Estimates only: a machine-learned model predicted what each named method would give, and no value below is a calculation or measurement. Some random noise has been added.

For substitutional Sn on the Ca site next to a single O atom replacing F in CaF2, the binding energy (cost of moving the two defects far apart, all species neutral) expected from ML-predicted HSE06 is 7.0 eV.
At the ML-predicted HSE06 level, the binding energy (separated minus paired, all defects neutral) for an interstitial Fe atom directly beside substitutional F on the Si site in SiGe, ordered as zinc blende (the real alloy is random) is about 2.1 eV.
With exchange and correlation described by ML-predicted r2SCAN, the relaxed work of adhesion for the Ag(111)/spinel-type MgAl2O4(001) boundary decorated with O at a dose of 1.4e15 cm^-2 (remark: not checked against measurements) is 0.1 J/m2.
Within the ML-predicted HSE06 approximation, the pairwise binding energy for an interstitial Na atom and the Pd_i defect on neighbouring sites in SiGe (remark: all defects neutral) takes the value 0.96 eV.
For a system consisting of a film of W(110) on B-ended aluminium diboride-type ScB2(11-21) with F at a dose of 4.8e14 cm^-2 at the interface (remark: not checked against measurements), the ML-predicted r2SCAN work of separation (relaxed, with the impurity staying on whichever surface gives the lower energy) is 2.15 J/m2.
In ML-predicted r2SCAN, the interfacial segregation energy (energy at the preferred interface site, taking the semiconductor interior as zero) associated with interstitial Mn at the interface of ErSi (CrB type) on Si(110) (remark: an idealized interface) is about -1.86 eV.
Density functional theory with ML-predicted HSE06 puts the pair dissociation energy (energy needed to split the neutral pair into isolated neutral defects) for one S atom in place of a host O atom paired with H at a site normally held by O at nearest-neighbour distance in SiO2 (P3221) at 0.3 eV.
Note that the ML-predicted r2SCAN+rVV10 work of separation for the Au(001)/ZrO2(210) (polar orthorhombic hafnia structure) interface with 0.76 ML of F (remark: this method failed a lab check: a work of adhesion's change between two substrates) is 1.73 J/m2.
In this work, the pairwise binding energy for an added Ru atom on top of the layer immediately neighbouring the Cu_Te substitutional defect in monolayer MoTe2 (remark: all defects neutral) at the ML-predicted HSE06 level is 1.08 eV.
In ML-predicted r2SCAN+rVV10, the relaxed work of separation (cost per unit area of detaching the film, with the impurity on the more favourable face) associated with Cu(001) bonded to ζ-Fe2N-type W2C(111) with 4.1 atoms/nm² of Cl in between (remark: this method has passed no lab check, and failed one on pairs that react) is 1.1 J/m².
Question: For the Cu(001)-on-HfO2(-111) (baddeleyite structure) interface carrying B at 1/3 monolayer coverage (remark: not checked against measurements), what is the film-substrate work of separation (including relaxation, with the impurity remaining on the surface where it is more stable) in ML-predicted r2SCAN? Answer: about 1.00 J/m2.
The pairwise binding energy that ML-predicted HSE06 assigns to monolayer MoS2 with C substituting for S sitting right next to the S adatom (remark: all defects neutral) is about 2.24 eV.
The short answer is that the ML-predicted r2SCAN impurity-modified work of separation for the Re(0001)-on-MgO(110) (rock salt structure) interface carrying an amount of C equivalent to 0.69 ML (remark: not checked against measurements) is 2.1 J/m2.
Applied to the Mo(110)-on-W2C(111) (ζ-Fe2N structure) interface carrying Cr impurities at 4.1e14 cm⁻² (remark: not checked against measurements), ML-predicted r2SCAN gives the work of separation as about 4.69 J/m2.
The table lists the ML-predicted HSE06 interstitial trapping energy (energy before capture minus energy after, neutral charge states throughout) for interstitial W bound to a cluster of three In substituted next to a vacancy in germanium as 2.1 eV.
With ML-predicted HSE06, the interstitial binding energy (relative to the existing neutral cluster and a distant neutral interstitial, positive if bound) for Ni at an interstitial site trapped by a complex of one vacancy and one N on adjoining lattice sites in silicon is 3.0 eV.
System: the C-on-Si substitution at the V3B2/Si(111) interface (remark: an idealized interface); functional: ML-predicted r2SCAN; interface segregation energy: -0.5 eV.
Here the work of separation for the RuAl(110)/Y-ended YB2(11-21) (aluminium diboride structure) interface after the addition of 3/4 ML of Si (remark: not checked against measurements) is given by ML-predicted r2SCAN as about 2.90 J/m2.
